Compound & Method & Remark & Effective metal work function [eV] \\
\hline
Sr3Ir–a-HfO2 interface, with 2 interfacial O atoms per nm² & ML-r2SCAN & a learned potential made the glass; this method failed a lab check & 3.30 \\